Surrogate-model predictions

LaPd3(110) [Pm-3m]/Ta(100) [Im-3m] / ML-r²SCAN+rVV10 / work of separation per unit area 4.4 J/m2
NbSb2(20-1) [C2/m]/Y2C(0001) [R-3m] / ML-r²SCAN+rVV10 / work of separation per unit area 2.6 J/m2
Nb(110) [Im-3m]/ZrTe5(010) [Cmcm] / ML-r²SCAN+rVV10 / work of separation per unit area 1.72 J/m2
Ir(110) [Fm-3m]/ScPt3(100) [Pm-3m] / ML-r²SCAN+rVV10 / work of separation per unit area 4.69 J/m2
VNi3(112) [I4/mmm]/Ge2Sb2Te5(0001) [P-3m1] / ML-r²SCAN+rVV10 (remark: this method failed a lab check: work of separation) / work of separation per unit area 1.79 J/m2
HfIr3(100) [Pm-3m]/ZrW2(110) [Fd-3m] / ML-r²SCAN+rVV10 / work of separation per unit area 6.43 J/m2
Sr-ended orthorhombic perovskite-structured SrHfO3(010)/La(001) interface / ML-r²SCAN+rVV10 (remark: this method failed a lab check: a work of adhesion's change between two substrates) / interface separation energy 1.2 J/m2
IrO2(100) [P42/mnm]/ZrO2(110) [Pca21] / ML-r²SCAN+rVV10 (remark: this method failed a lab check: work of separation) / work of separation per unit area 1.69 J/m2
P6/mmm LaCu2(10-11) on Pm-3m ScPd3(110) / ML-r²SCAN+rVV10 / work of separation per unit area 3.41 J/m2
ZrO2(111) [Fm-3m]/CuSbS2(001) [Pnma] / ML-r²SCAN+rVV10 / work of separation per unit area 0.72 J/m2
NbN(10-10) [P-6m2]/ZnTe(111)A [F-43m] / ML-r²SCAN+rVV10 (remark: this method failed a lab check: work of separation) / work of separation per unit area 0.48 J/m2
Pnma SrHfO3(001) on Pnma CaSnO3(001) / ML-r²SCAN+rVV10 / work of separation per unit area 3.32 J/m2
Fd-3m LaPt2(100) on P41212 MgAs4(100) / ML-r²SCAN+rVV10 (remark: this method failed a lab check: work of separation) / work of separation per unit area 2.4 J/m2
W5Si3-structured W5Si3(101)/Bi(0001) interface / ML-r²SCAN+rVV10 (remark: this method has passed no lab check, and failed one on pairs that react) / interface separation energy 1.47 J/m2
Fd-3m LaNi2(100) on P-6m2 MoP(0001) / ML-r²SCAN+rVV10 / work of separation per unit area 3.46 J/m2
Pa-3 PdAs2(111) on P63mc CdS(0001)B / ML-r²SCAN+rVV10 (remark: this method failed a lab check: work of separation) / work of separation per unit area 1.26 J/m2
HoMg(110) [Pm-3m]/SrZn2As2(0001) [P-3m1] / ML-r²SCAN+rVV10 (remark: this method failed a lab check: work of separation) / work of separation per unit area 1.9 J/m2
Au(111) [Fm-3m]/Ba2ZrS4(001) [I4/mmm] / ML-r²SCAN+rVV10 (remark: this method failed a lab check: work of separation) / work of separation per unit area 0.86 J/m2
Ba2SnO4(001) [I4/mmm]/KTaO3(110) [Pm-3m] / ML-r²SCAN+rVV10 / work of separation per unit area 0.49 J/m2
Tl(10-10) [P63/mmc]/ZnS(100) [F-43m] / ML-r²SCAN+rVV10 (remark: this method failed a lab check: work of separation) / work of separation per unit area 0.6 J/m2
Cs2S(100) [Pnma]/WO3(001) [P4/nmm] / ML-r²SCAN+rVV10 / work of separation per unit area 0.68 J/m2
SrAg5(0001) [P6/mmm]/Hf3Al3C5(0001) [P63/mmc] / ML-r²SCAN+rVV10 / work of separation per unit area 2.52 J/m2
LaYO3(100) [Pnma]/ScNiSb(110) [F-43m] / ML-r²SCAN+rVV10 / work of separation per unit area 1.94 J/m2
V(111) [Im-3m]/B(01-12) [R-3m] / ML-r²SCAN+rVV10 (remark: this method failed a lab check: work of separation) / work of separation per unit area 5.54 J/m2
P4/mmm Ba2Nb5O9(001) on Cmcm Zr3AlN(021) / ML-r²SCAN+rVV10 / work of separation per unit area 2.5 J/m2
MgCu2(110) [Fd-3m]/MgBr2(0001) [P-3m1] / ML-r²SCAN+rVV10 (remark: this method failed a lab check: work of separation) / work of separation per unit area 0.38 J/m2
I4/mcm CuAl2(101) on Cmcm YGe(001) / ML-r²SCAN+rVV10 / work of separation per unit area 1.91 J/m2
BaSiF6(11-20) [R-3m]/BaS3(100) [P-421m] / ML-r²SCAN+rVV10 / work of separation per unit area 0.34 J/m2
CaF2(110) [Fm-3m]/Sr3V2O8(01-12) [R-3m] / ML-r²SCAN+rVV10 / work of separation per unit area 1.05 J/m2
Ca-ended orthorhombic perovskite-structured CaSnO3(010)/Mo(110) interface / ML-r²SCAN+rVV10 (remark: this method failed a lab check: a work of adhesion's change between two substrates) / interface separation energy 1.46 J/m2
Pm-3m TbZn(100) on F-43m BeTe(100) / ML-r²SCAN+rVV10 (remark: this method failed a lab check: work of separation) / work of separation per unit area 2.06 J/m2
P63/mmc La(0001) on P6/mmm YGa2(0001) / ML-r²SCAN+rVV10 / work of separation per unit area 2.74 J/m2